# Surrogate-model predictions for materials that may not exist

According to ML-r2SCAN+rVV10 with HSE06 band edges, the SrS(100)/AgScO₂(0001) interface has a valence offset (film less substrate) of -0.73 eV.
At the ML-r2SCAN+rVV10 level, As3PCl10F6 [C2/m] shows a mean electron effective mass of 3.4 electron masses.
According to ML-PBEsol, Ca₄Th₃Zn₆In₃Ge₄ [P2₁/m, No. 11] has a bulk modulus of 67 GPa.
At the ML-r2SCAN level, Na₄GeO₄ [P1̄, No. 2] shows a shear modulus of 29.8 GPa.
According to ML-r2SCAN, Na₂Er₂Al₂TeO₁₀ [P2₁/c, No. 14] has a static dielectric constant of 11.5.
According to ML-r2SCAN, Ca7Cu25Pd6Pt3 [Pmn21] has a formation energy of -0.29 eV per atom.
At the ML-r2SCAN level, Sm3ZnCdRh2 [P4mm] shows a shear modulus of 28.0 GPa.
At the ML-r2SCAN+rVV10 level, amorphous Ge3Te55S42 (remark: a learned potential made the glass) shows a formation energy of 0.10 eV/atom.
According to ML-r2SCAN+rVV10, GaNb₄S₆Se₂ [Imm2, No. 44] has a formation energy of -1.19 eV per atom.
According to ML-r2SCAN+rVV10, amorphous Fe41Al23Ta20Hf16 oxide (remark: a learned potential made the glass) has a formation energy of -2.88 eV/atom.
According to ML-r2SCAN, Hf and Si on each other's sites in HfSi [Pnma] (charge: 0) has an energy to exchange two nearby atoms of 5.84 eV.
According to ML-r2SCAN, Ta₃Ag₃Bi₂O₁₂ [Pnna, No. 52] has a mean electron effective mass of 0.79 electron masses.
At the ML-r2SCAN level, the NbV₂Al₇(110) surface [Pa3̄, No. 205] shows a surface energy of 1.74 J/m².
At the ML-RPBE level, the Cs₂Pt₄As₂P(001) surface [I4̄m2, No. 119] shows an adsorption energy of S by RPBE of -0.76 eV.
At the ML-r2SCAN level, La3NpGaS3 [P21/m] shows a plasma frequency of 2.14 eV.
According to ML-r2SCAN, the LaPdNiIr₃(213̄1) surface [P6̄m2, No. 187] has a surface energy of 2.10 J/m².
At the ML-r2SCAN+rVV10 level, bilayer YOBr (remark: this method failed a lab check) shows a work of separation of 0.242 J/m².
At the ML-r2SCAN with HSE06 band edges level, substitutional S on the As site in Ca₂MgGa₂As₄ [C2/m, No. 12] (remark: further charges may be stable) shows a transition level above valence band (+1/0) of 0.70 eV.
At the ML-r2SCAN level, AlBe on amorphous HfSiO4 with 2 O/nm² between them (remark: a learned potential made the glass; this method failed a lab check) shows an effective work function of 3.93 eV.
According to ML-r2SCAN+rVV10, quasi-harmonic to first order, FNi [P63/mmc] has a mean linear thermal expansion at 300 K by r2SCAN of 17.4 10⁻⁶/K.
According to ML-r2SCAN, the Rb₃I₂F(101̄2) surface [P3̄m1, No. 164] has an ionization potential of 5.30 eV.
At the ML-r2SCAN level, Ni₄GaSb₃ [Pmm2, No. 25] shows a bulk modulus of 128 GPa.
At the ML-r2SCAN+rVV10 level, the TiN(100)/Si(110) interface, lattice match 2 (remark: this method failed a lab check) shows a work of separation of 1.38 J/m².
At the ML-r2SCAN level, BiIn2VO8 [R3c] (at 300 K) shows an isotopically pure lattice thermal conductivity of 5.0 W/(m K).
At the ML-r2SCAN+rVV10 level, amorphous Sb₀.₀₈Te₀.₄₂S₀.₅ (remark: a learned potential made the glass) shows a Young's modulus of 17.1 GPa.
According to ML-r2SCAN, TiTaP₂ [Pmmn, No. 59] has a formation energy of -0.99 eV per atom.
According to ML-HSE06, Sr₅Cu₇O₁₇ [Cm, No. 8] has a predicted band gap of 1.17 eV.
According to ML-r2SCAN, Ca₆CuAg [I4/mmm, No. 139] has a bulk modulus of 23.9 GPa.
At the ML-HSE06 with spin-orbit coupling where it matters, averaged at 300 K, over all directions level, Mg₅SeS₄ [I4̄, No. 82] (carriers: holes) shows a mean hole mass in HSE06 of 1.71 mₑ.
At the ML-r2SCAN with HSE06 band edges level, substitutional Se on the F site in BaSr₂AlO₄F [I4/mcm, No. 140] (at the allowed chemical potentials that minimize its formation energy) (remark: further charges may be stable) shows a formation energy with Fermi level in mid gap of 2.27 eV.
At the ML-r2SCAN+rVV10 level, the CaZn₂P₂(0001)/Cs₂TeCl₆(110) interface (remark: this method failed a lab check) shows a work of separation of 0.28 J/m².
At the ML-r2SCAN level, a neutral Pd vacancy in NiPd3Sn4 [P21/m] (Pd-rich) shows a formation energy of 1.39 eV.